ML estimates (not calculations):

At the ML-r2SCAN+rVV10 level, a neutral Se vacancy in CsLi2CdGa5Te4Se5 in C2 (Se-rich) shows a formation energy of 2.66 eV.

At the ML-r2SCAN level, amorphous Al63Si25Zr12 oxynitride with 33% N (remark: a learned potential made the glass) shows a total dielectric constant (electronic + ionic) of 10.2.

At the ML-r2SCAN level, the Ge_Si + Si_Ge antisite pair in Mg2GeSiP4 in I-4, No. 82 (charge: 0) shows a total energy change on exchanging the positions of two nearby atoms of 0.04 eV.

According to ML-r2SCAN, glassy gallium tin silicon aluminum oxide (Sn/(Ga+Sn+Si+Al) = 0.17, Si/(Ga+Sn+Si+Al) = 0.15, Al/(Ga+Sn+Si+Al) = 0.15) (remark: a learned potential made the glass) has a total dielectric constant (electronic + ionic) of 10.2.

According to ML-r2SCAN+rVV10, monolayer α-In2Se3 (octahedral In down) on Mg(0001) has an unrelaxed work of separation W_sep of 3.43 J/m².

According to ML-HSE06 + spin-orbit coupling, the MgS0.8125Te0.1875–Al0.5Ga0.5As0.875P0.125 heterointerface on a (001) In0.125Al0.875As substrate (remark: this method failed a lab check) has a VBO (MgS0.8125Te0.1875 relative to Al0.5Ga0.5As0.875P0.125) of -1.26 eV.

According to ML-r2SCAN, glassy silicon scandium aluminum oxide (Sc/(Si+Sc+Al) = 0.34, Al/(Si+Sc+Al) = 0.14) (remark: a learned potential made the glass) has a formation energy per atom of -3.18 eV atom⁻¹.

At the ML-r2SCAN level, a LaCu2/InAlP2(110) Schottky junction shows an interfacial energy of -1.18 J/m².

At the ML-r2SCAN level, TlTaWO6 in Imma, No. 74 shows a m_h of 2.96 mₑ.

According to ML-r2SCAN+rVV10, glassy tin hafnium oxide (Sn0.73Hf0.27O2) (remark: a learned potential made the glass) has a gravimetric density of 7.32 g/cm^3.

According to ML-r2SCAN+rVV10, Cs2KLi3Po3 in P-1 has a ΔE_f of -1.09 eV atom⁻¹.

At the ML-r2SCAN+rVV10 level, Hg3O2(SO4) in P3121 shows a m_h of 2.36 mₑ.

At the ML-r2SCAN level, BaPdGa4 in Cmcm, No. 63 shows a ΔE_f of -0.45 eV atom⁻¹.

At the ML-r2SCAN level, amorphous Al57Si35Hf8 oxide (remark: a learned potential made the glass) shows a total dielectric constant (electronic + ionic) of 7.23.

At the ML-r2SCAN level, the Zn2AuSn4(0001) surface in R-3m, No. 166 shows a surface formation energy of 0.47 J/m².

According to ML-r2SCAN, Tm6Ni2Sn in Immm, No. 71 (remark: 4f levels left out) has an estimated band gap of 0.00 eV.